Surrogate-model predictions for materials that may not exist

When amorphous As44Sb16Te40 is calculated with ML-r²SCAN+D3 (remark: a learned potential made the glass), the ΔE_form is 0.09 eV atom⁻¹.

When LiFe(SeO4)2 (space group C2/m, no. 12) is calculated with ML-HSE06, the predicted E_g is 3.67 eV.

When La2NiZrO6 (space group P21/m) is calculated with ML-r²SCAN+U, the G-modulus is 72 GPa.

We ran ML-r²SCAN+D3 on amorphous Si18Sb7Se67Te8 (remark: a learned potential made the glass) and found that its predicted electronic band gap ignoring tail states is 1.66 eV.